crystal	space group	functional	cohesive energy [eV/atom]
tetragonal B5AuFe2	No. 140	ML-DFT-r2SCAN	5.34
BiScV2O8	P-3m1	ML-DFT-r2SCAN	5.78